Surrogate-model predictions

cubic La(111) on tetragonal TaO2(100)
functional: estimated r2SCAN+rVV10
separation work: 2 J m-2

NbC(001) with a Hf(0001) overlayer
functional: estimated r2SCAN+rVV10
remark: this method has passed no lab check, and failed one on pairs that react
ideal work of separation (W_sep): 3.6 J m-2